Estimates, from a fitted model

Columns: ML-estimated band gap [eV]; ML-estimated modulus of rigidity [GPa]
MgZrTi3N6 (magnesium zirconium titanium nitride) is 1.46 130
ZrSe1.9Te0.1 (#164) is 0.90 23.6
K2ZrSe3 (potassium zirconium selenide) is 1.86 12.6
AsS0.98Se0.02I is 1.99 9.8
ZnSn0.94Ge0.06As2 is 0.69 33.7
KSnGaSe4 (potassium tin gallium selenide) is 2.13 10.2
Al0.8Y0.2N (aluminum yttrium nitride) is 4.48 88
RuO0.02S1.98 is 1.38 132
Tb4GaLaTe9 (terbium gallium lanthanum telluride) is 0.71 25.0
TiNi0.03Co0.97Sb is 0.93 77
KGeP is 1.27 22.1
ZrFe0.17Se0.4S1.6 is 0.77 29.3
Ba0.66Sr0.34Si2 is 1.23 32.6
Pb3V2(SeO4)4 is 3.05 24.0
Na3NbSe4 (sodium niobium selenide) is 2.40 8.4
HoLuAl2Te6 (holmium lutetium aluminum telluride) is 1.14 16.5
Sb1.9Nb0.1O3 is 2.89 23.6
Cs19Hg7H19Se19N4O4 is 1.81 7.3
K0.4Li0.6Si2P3 is 1.95 31.1
OsSb1.92Cd0.08 is 0.23 74
Co0.2Zn0.8Al2O4 (cobalt zinc aluminum oxide) is 4.99 106
HfInAgO4 (hafnium indium silver oxide) is 3.05 42.8
CsSn0.93Ge0.07Br3 is 1.80 8.4
Ba3InS4Br is 3.38 21.4
Si2Ge3As6O25 is 4.98 46.0
LuBr1.2Cl1.8 is 5.81 9.9
K2Ga2SiS6 is 3.60 13.7
Eu0.8Sr0.2CdSnSe4 is 1.86 16.3
VMg2LaO6 (P-1) is 3.25 56
Rb0.01Cs0.99NiI3 (rubidium cesium nickel iodide) is 1.49 6.7
LiSnP is 0.90 26.1
GaP0.73Sb0.27 is 1.74 47.5